6H-perovskite Ba₃LaRu₂O₉ / ML-DFT-r2SCAN / effective mass of a hole (m*_h): 7.5 m0